Output of a DFT surrogate for real and hypothetical materials (not calculations)

[ML-r²SCAN+rVV10 with HSE06 band edges] triclinic Cs2ZnP2Se6 (space group P-1), Se-site F, defect formation energy minimized over growth conditions (remark: further charges may be stable): formation energy for E_F in the middle of the band gap = 1.16 eV
[ML-DFT-r2SCAN] Pt5Si3 (space group I4/mcm), (112) surface: specific surface energy = 1.03 J/m²
[ML-r²SCAN+rVV10] P21/m Ta2Se3(10-1) on I4/mmm VNi3(112) (remark: this method failed a lab check): W_sep = 1.64 J/m²
[ML-DFT-r2SCAN] tetragonal Ca4AsNS (space group I4mm): CBM effective mass = 0.40 mₑ